* YLaN2 (No. 166): ML-r²SCAN+rVV10 bulk modulus 152 GPa
* La2NiSn4 (No. 38): ML-r2SCAN bulk modulus 67 GPa
* Os2FeAl (P-3m1): ML-r2SCAN bulk modulus 260 GPa
* Ba3ZnSb2 (No. 65): ML-r2SCAN bulk modulus 28.1 GPa
* NaLiY5Nb14B12 (No. 156): ML-r2SCAN bulk modulus 98 GPa
* Li4MnNb2WO12 (P1): ML-r2SCAN bulk modulus 140 GPa
* Ba6La6Sc2Te13 (No. 51): ML-r²SCAN+rVV10 bulk modulus 46.1 GPa
* Ca2MnTe3 (P3m1): ML-r²SCAN+rVV10 bulk modulus 34.6 GPa
* Ta5Co4Pd (No. 123): ML-r2SCAN bulk modulus 216 GPa
* Sr6La3NbN8 (No. 215): ML-r2SCAN bulk modulus 71 GPa
* ordered In0.5Ga0.25Al0.25P (No. 121): ML-r²SCAN+rVV10 bulk modulus 80 GPa
* Fr9SbAs2O12 (Pnma): ML-r2SCAN bulk modulus 27.5 GPa